Machine-learning estimates, not calculations

Calculations on the tetragonal CoPt(001)/γ′-Cu3Al(001) interface with ML-r2SCAN+rVV10 yield a work of separation of 3.97 J/m².
Calculations on the orthorhombic Y3Ge5(011)/cubic Ge(100) interface with ML-r2SCAN+rVV10 (remark: this method failed a lab check: work of separation) yield a work of separation of 1.67 J/m².
With ML-r2SCAN+rVV10, we obtain for the cubic CoSi2(111)/cubic AlP(111)A interface (remark: this method failed a lab check: work of separation) a work of separation of 1.8 J/m².
Calculations on Pm-3m HoMg(100) on Pmc21 ScAlN2(010) [wurtzite (10-10)] with ML-r2SCAN+rVV10 (remark: this method failed a lab check: work of separation) yield a work of separation of 2.4 J/m².
Calculations on the tetragonal CuAu(001)/fcc Au(111) interface with ML-r2SCAN+rVV10 yield a work of separation of 2.99 J/m².
With ML-r2SCAN+rVV10, we obtain for the trigonal MgBe2N2(10-11)/mullite-type Bi2Al4O9(010) interface a work of separation of 0.55 J/m².
Calculations on the rhombohedral Sb2TeSe2(0001)/hexagonal MoTe2(0001) interface with ML-r2SCAN+rVV10 yield a work of separation of 0.27 J/m².
Calculations on the hexagonal Ru2B3(10-10)/rhombohedral HgIn(11-20) interface with ML-r2SCAN+rVV10 yield a work of separation of 2.02 J/m².
Calculations on Fm-3m Cu(110) on P42/mnm Bi2MgO6(101) with ML-r2SCAN+rVV10 (remark: this method failed a lab check: work of separation) yield a work of separation of 3.2 J/m².
Calculations on the orthorhombic YGe3(010)/fcc Co(110) interface with ML-r2SCAN+rVV10 yield a work of separation of 3.84 J/m².
Calculations on the hexagonal TaSi2(10-10)/trigonal SiTe2(0001) interface with ML-r2SCAN+rVV10 yield a work of separation of 1.82 J/m².
With ML-r2SCAN+rVV10, we obtain for the anti-ThCr2Si2-type Gd2BiO2(103)/trigonal CaMg2N2(0001) interface (remark: this method failed a lab check: work of separation) a work of separation of 0.86 J/m².
Calculations on I4/mmm MoSi2(110) on I-42m Cu2CdSnS4(001) with ML-r2SCAN+rVV10 (remark: this method failed a lab check: work of separation) yield a work of separation of 1.28 J/m².
Calculations on the tetragonal CuBSe2(110)/orthorhombic LiC(112) interface with ML-r2SCAN+rVV10 yield a work of separation of 0.75 J/m².
With ML-r2SCAN+rVV10, we obtain for the monoclinic Ni3Sn4(001)/cubic YPt3(100) interface a work of separation of 3.85 J/m².
With ML-r2SCAN+rVV10, we obtain for I4/mmm Bi2O2Se(103) on P4mm BaTiO3(110) a work of separation of 1.07 J/m².